Neural-network predictions for real and hypothetical materials

When P-site Si (Si_P) in ordered Sr₀.₅Ca₀.₅P (space group P-62m, No. 189) is calculated with ML-r2SCAN+rVV10 with HSE06 band edges (remark: further charges may be stable), the transition level above valence band (0/-1) is 0.6 eV.
When amorphous germanium-arsenic-tellurium (26 at.% Ge, 29 at.% As and 45 at.% Te) is calculated with ML-r2SCAN+rVV10 (remark: a learned potential made the glass), the Young's modulus is 24 GPa.
When the a-Zr₀.₆Ta₀.₄O₂.₂–InP interface is calculated with ML-r2SCAN with hybrid band edges (remark: a learned potential made the glass; this method failed a lab check), the electron barrier is 2.0 eV.
We ran ML-DFT (r2SCAN) on Mn6Tc21Ag6GeIr3 (space group C2/m) and found that its plasma frequency is 2.5 eV.
When BaF₈Nb₂O₂ (space group P-1, No. 2) is calculated with ML-r2SCAN+rVV10, the bulk modulus is 46 GPa.
When Mn and Zr on each other's sites in Zr5Mn7 (space group P-1) (charge: 0) is calculated with ML-DFT (r2SCAN), the energy to exchange two nearby atoms is 1.1 eV.
We ran ML-hybrid DFT (HSE06) on K2Li2UTe4 (space group C2/m) and found that its estimated band gap is 1.8 eV.
When the Cu-Zn-Ga compound Cu₄Zn₂Ga₃ (space group C2/m, No. 12) is calculated with ML-DFT (r2SCAN), the estimated band gap is 0.0 eV.
When the (0001) surface of Ti3C (space group R-3) is calculated with ML-DFT (r2SCAN), the work function is 4.6 eV.
We ran ML-DFT (r2SCAN) on ordered Te₀.₈₇₅Se₀.₁₂₅Ru₂ (space group R3, No. 146) and found that its phonon-limited resistivity at 300 K is 114 μΩ cm.
We ran ML-DFT (r2SCAN) on the La-Mg-Zn compound LaMg₁₆Zn₁₂ (space group I-43m, No. 217) and found that its formation energy is -0.1 eV/atom.
When Cr3Ta on amorphous Al2O3 is calculated with ML-DFT (r2SCAN) (remark: a learned potential made the glass; this method failed a lab check), the effective work function is 4.0 eV.